Output of a DFT surrogate for known or invented materials (not simulated directly):

Calculations on the (110) face of copper gallium telluride [I-42d] (from the bulk band edges) with ML-HSE06 yield an ionisation energy of 5.13 eV.
Calculations on the (10-10) surface of K3TmV2O8 [P-3m1] (from the bulk band edges) with ML-r2SCAN (remark: 4f levels left out) yield an ionisation energy of 6.14 eV.
With ML-r2SCAN, we obtain for the (0001) surface of Li7BiSe2 [P63/mmc] (from the bulk band edges) an ionisation energy of 3.19 eV.
With ML-HSE06, we obtain for the (001) face of ordered Ba1.5Ca0.5Li3TaSb4 [C2/c] (from the bulk band edges) an ionisation energy of 3.46 eV.
Calculations on the (102) face of Na2ZnTiO4 [I-4] (from the bulk band edges) with ML-r2SCAN yield an ionisation energy of 5.85 eV.
With ML-HSE06, we obtain for the (101) face of LiSr2NH2 [Pnma] (from the bulk band edges) an ionisation energy of 3.12 eV.
With ML-HSE06, we obtain for the (130) face of SrYBiSe4 [P2/m] (from the bulk band edges) an ionisation energy of 5.17 eV.
Calculations on the (010) face of LiGe2P3 [Cmc21] (from the bulk band edges) with ML-r2SCAN yield an ionisation energy of 5.28 eV.
With ML-r2SCAN, we obtain for the (011) surface of LiB7O11 [Pm] (from the bulk band edges) an ionisation energy of 8.74 eV.
Calculations on the (001) face of Ca(H2PO4)2·H2O [P-1] (from the bulk band edges) with ML-r²SCAN+rVV10 yield an ionisation energy of 7.93 eV.
With ML-HSE06, we obtain for the (0001) face of BiSnTaO6 [P-31c] (from the bulk band edges) an ionisation energy of 5.62 eV.
Calculations on the (0001) face of In4P2Te2Se [R-3] (from the bulk band edges) with ML-HSE06 yield an ionisation energy of 5.73 eV.
Calculations on the (101) surface of LiNiCo2O4 [Imma] (from the bulk band edges) with ML-HSE06 yield an ionisation energy of 4.54 eV.
With ML-HSE06, we obtain for the (001) face of CuPt2Se4 [P2/m] (from the bulk band edges) an ionisation energy of 5.28 eV.
With ML-r2SCAN, we obtain for the (012) face of BaAlSi3Se4F25 [P-1] (from the bulk band edges) an ionisation energy of 8.45 eV.
With ML-HSE06, we obtain for the (100) face of SnFCl [Pnma] (from the bulk band edges) an ionisation energy of 6.52 eV.
Calculations on the (100) surface of NaSbP2Se6 [P21] (from the bulk band edges) with ML-HSE06 yield an ionisation energy of 6.17 eV.
With ML-r2SCAN, we obtain for the (10-10) face of KAcCr2O8 [P-3m1] (from the bulk band edges) an ionisation energy of 8.44 eV.
Calculations on the (0001) face of KZnN [P63/mmc] (from the bulk band edges) with ML-r2SCAN yield an ionisation energy of 1.72 eV.
With ML-r2SCAN, we obtain for the (103) surface of Mg12AsN7 [P-1] (from the bulk band edges) an ionisation energy of 4.09 eV.
With ML-HSE06, we obtain for the (120) face of LiMg2AlO4 [Pmc21] (from the bulk band edges) an ionisation energy of 6.76 eV.
With ML-r²SCAN+rVV10, we obtain for the (110) face of Cs2CuCl5 [I4mm] (from the bulk band edges) an ionisation energy of 6.08 eV.
With ML-r²SCAN+rVV10, we obtain for the (001) face of K2AgInP2 [Amm2] (from the bulk band edges) an ionisation energy of 1.93 eV.
With ML-HSE06, we obtain for the (01-12) surface of ZnZr4(AsO4)6 [R-3] (from the bulk band edges) an ionisation energy of 9.28 eV.